Q: What does ML-r2SCAN give for ErCd2AgSbS5 (space group P-1)?
A: The B$_{0}$ is 55 GPa.

Task: estimate the ML-r2SCAN result for Ti$_{2}$CrCoIr$_{2}$Zr$_{2}$ (space group No. 115).
Answer: B$_{0}$ 177 GPa

Task: estimate the ML-r2SCAN+rVV10 result for Ag$_{2}$Nb$_{3}$Cl$_{9}$ (space group No. 12).
Answer: B$_{0}$ 25.5 GPa

Task: estimate the ML-r2SCAN+rVV10 result for K2ZnGe2O6 (space group C2221).
Answer: B$_{0}$ 53 GPa

Q: What does ML-r2SCAN+rVV10 give for Ti$_{5}$As$_{4}$ (space group No. 87)?
A: The B$_{0}$ is 100 GPa.

Task: estimate the ML-r2SCAN result for ordered Ni$_{3}$Sn$_{0.5}$Ge$_{0.5}$ (space group No. 187).
Answer: B$_{0}$ 199 GPa

Q: What does ML-r2SCAN+U give for KEuBiAs3O11 (space group P23)?
A: The B$_{0}$ is 57 GPa.

Q: What does ML-r2SCAN+rVV10 give for SrYBiTe$_{4}$ (space group No. 7)?
A: The B$_{0}$ is 35.1 GPa.

Q: What does ML-r2SCAN give for SrPd2In (space group Pmmn)?
A: The B$_{0}$ is 51.5 GPa.

Q: What does ML-r2SCAN give for La$_{2}$Ir$_{2}$Al (space group No. 64)?
A: The B$_{0}$ is 99 GPa.

Q: What does ML-r2SCAN give for NbVB4 (space group P6/mmm)?
A: The B$_{0}$ is 287 GPa.

Q: What does ML-r2SCAN give for TiCrCGa (space group No. 216)?
A: The B$_{0}$ is 154 GPa.

Task: estimate the ML-r2SCAN+rVV10 result for In$_{14}$Bi$_{14}$Te$_{13}$Se$_{16}$O$_{13}$ (space group No. 148).
Answer: B$_{0}$ 39.8 GPa

Task: estimate the ML-r2SCAN result for Gd$_{2}$MgBe$_{2}$Zr$_{2}$O$_{10}$ (space group No. 14).
Answer: B$_{0}$ 170 GPa

Q: What does ML-r2SCAN give for Ba$_{3}$Sr$_{2}$Ca$_{4}$Mg$_{3}$Si$_{6}$O$_{24}$ (space group No. 143)?
A: The B$_{0}$ is 111 GPa.

Task: estimate the ML-r2SCAN result for Sr$_{4}$Zn$_{3}$In (space group No. 25).
Answer: B$_{0}$ 26.6 GPa